{"formula": "GaN (000-1)/Au3Zn interface", "xc": "ML-r²SCAN with HSE06 band edges", "remark": "this method failed a lab check", "Schottky barrier Φn [eV]": 1.82}
{"formula": "GaN (0001)/ScGa interface", "xc": "ML-r²SCAN with HSE06 band edges", "remark": "this method failed a lab check", "Schottky barrier Φn [eV]": 0.61}
{"formula": "PtPb4 on AlN(10-10)", "xc": "ML-r²SCAN with HSE06 band edges", "remark": "this method failed a lab check", "Schottky barrier Φn [eV]": 2.96}
{"formula": "O-terminated diamond (001)/Ti3AlC2 interface", "xc": "ML-r²SCAN with HSE06 band edges", "remark": "this method failed a lab check", "Schottky barrier Φn [eV]": 3.60}
{"formula": "F-terminated diamond (001)/Pt2Sn3 interface", "xc": "ML-r²SCAN with HSE06 band edges", "remark": "this method failed a lab check", "Schottky barrier Φn [eV]": 1.35}
{"formula": "3C-SiC (001)/Sn interface", "xc": "ML-r²SCAN with HSE06 band edges", "remark": "this method failed a lab check", "Schottky barrier Φn [eV]": 0.41}
{"formula": "Si (001)/PtSn interface, with interfacial F", "xc": "ML-r²SCAN with HSE06 band edges", "remark": "this method failed a lab check", "Schottky barrier Φn [eV]": 0.69}
{"formula": "Si (110)/Pd2B interface, with interfacial Au", "xc": "ML-r²SCAN with HSE06 band edges", "remark": "this method failed a lab check", "Schottky barrier Φn [eV]": 0.63}